# Neural-network predictions for real and hypothetical materials

Calculations on amorphous Si90Ti5B5 oxynitride with 79% N with ML-r²SCAN+rVV10 (remark: a learned potential made the glass) yield a formation energy of -1.43 eV/atom.